{"formula": "ScCu2Ni4Au6", "sg": "No. 160", "xc": "ML-DFT (r2SCAN)", "bandwidth of hyperbolic dispersion [eV]": 0.000}
{"formula": "Zr3CuS", "sg": "No. 63", "xc": "ML-DFT (r2SCAN)", "bandwidth of hyperbolic dispersion [eV]": 0.000}
{"formula": "CaHg8", "sg": "No. 139", "xc": "ML-DFT (r2SCAN)", "bandwidth of hyperbolic dispersion [eV]": 0.000}
{"formula": "LaMgZn2Al", "sg": "No. 107", "xc": "ML-DFT (r2SCAN)", "bandwidth of hyperbolic dispersion [eV]": 0.000}
{"formula": "LaPtGa", "sg": "No. 160", "xc": "ML-DFT (r2SCAN)", "bandwidth of hyperbolic dispersion [eV]": 0.000}
{"formula": "Ga5C4", "sg": "No. 2", "xc": "ML-DFT (r2SCAN)", "bandwidth of hyperbolic dispersion [eV]": 0.360}
{"formula": "MgTaCo2", "sg": "P4/mmm", "xc": "ML-DFT (r2SCAN)", "bandwidth of hyperbolic dispersion [eV]": 0.002}
{"formula": "La2Pd6GaC", "sg": "No. 166", "xc": "ML-DFT (r2SCAN)", "bandwidth of hyperbolic dispersion [eV]": 0.000}
{"formula": "Ta3Nb5", "sg": "I4/mmm", "xc": "ML-DFT (r2SCAN)", "bandwidth of hyperbolic dispersion [eV]": 0.000}
{"formula": "La4Ru2GeSi", "sg": "No. 187", "xc": "ML-DFT (r2SCAN)", "bandwidth of hyperbolic dispersion [eV]": 0.000}
{"formula": "Nb4W2O9F9", "sg": "No. 121", "xc": "ML-r2SCAN+rVV10", "bandwidth of hyperbolic dispersion [eV]": 0.725}
{"formula": "CaHf4N5", "sg": "No. 166", "xc": "ML-DFT (r2SCAN)", "bandwidth of hyperbolic dispersion [eV]": 0.223}
{"formula": "Ti5MgIn4", "sg": "No. 123", "xc": "ML-DFT (r2SCAN)", "bandwidth of hyperbolic dispersion [eV]": 0.000}
{"formula": "MgZr3Ir12", "sg": "No. 123", "xc": "ML-DFT (r2SCAN)", "bandwidth of hyperbolic dispersion [eV]": 0.000}
{"formula": "AlV24Co3NiSn3", "sg": "No. 139", "xc": "ML-DFT (r2SCAN)", "bandwidth of hyperbolic dispersion [eV]": 0.000}
{"formula": "V12RhGa3", "sg": "No. 47", "xc": "ML-DFT (r2SCAN)", "bandwidth of hyperbolic dispersion [eV]": 0.000}
{"formula": "Mg4Ga5Sn", "sg": "P4/mmm", "xc": "ML-DFT (r2SCAN)", "bandwidth of hyperbolic dispersion [eV]": 0.000}
{"formula": "Sc2Cu", "sg": "No. 62", "xc": "ML-DFT (r2SCAN)", "bandwidth of hyperbolic dispersion [eV]": 0.000}
{"formula": "Sr2La18Cu4Ag4As3Pd6", "sg": "No. 115", "xc": "ML-DFT (r2SCAN)", "bandwidth of hyperbolic dispersion [eV]": 0.000}
{"formula": "CaZn6Mg", "sg": "No. 123", "xc": "ML-DFT (r2SCAN)", "bandwidth of hyperbolic dispersion [eV]": 0.000}
{"formula": "Y4PdCuS2", "sg": "No. 10", "xc": "ML-DFT (r2SCAN)", "bandwidth of hyperbolic dispersion [eV]": 0.000}
{"formula": "Ba3Nb21Mo4", "sg": "C2/m", "xc": "ML-DFT (r2SCAN)", "bandwidth of hyperbolic dispersion [eV]": 0.000}
{"formula": "NaIn10Ga6Ni12", "sg": "No. 139", "xc": "ML-DFT (r2SCAN)", "bandwidth of hyperbolic dispersion [eV]": 0.000}
{"formula": "Se2Ru5SiB2", "sg": "No. 127", "xc": "ML-DFT (r2SCAN)", "bandwidth of hyperbolic dispersion [eV]": 0.017}
{"formula": "ZnSr2Al5", "sg": "No. 194", "xc": "ML-DFT (r2SCAN)", "bandwidth of hyperbolic dispersion [eV]": 0.000}
{"formula": "Sc5MoC6", "sg": "C2/m", "xc": "ML-DFT (r2SCAN)", "bandwidth of hyperbolic dispersion [eV]": 0.000}
{"formula": "Zr2TaW", "sg": "No. 74", "xc": "ML-DFT (r2SCAN)", "bandwidth of hyperbolic dispersion [eV]": 0.000}
{"formula": "LaRuRhB2", "sg": "F222", "xc": "ML-DFT (r2SCAN)", "bandwidth of hyperbolic dispersion [eV]": 0.000}
{"formula": "Sc2Nb3GaCuRh7", "sg": "No. 44", "xc": "ML-DFT (r2SCAN)", "bandwidth of hyperbolic dispersion [eV]": 0.000}
{"formula": "SrLa2Co2Sn2Ge6", "sg": "No. 38", "xc": "ML-DFT (r2SCAN)", "bandwidth of hyperbolic dispersion [eV]": 0.000}
{"formula": "Ta3V3Ru4", "sg": "Amm2", "xc": "ML-DFT (r2SCAN)", "bandwidth of hyperbolic dispersion [eV]": 0.000}
{"formula": "Ba3EuCa", "sg": "No. 63", "xc": "ML-DFT (r2SCAN)", "bandwidth of hyperbolic dispersion [eV]": 0.000}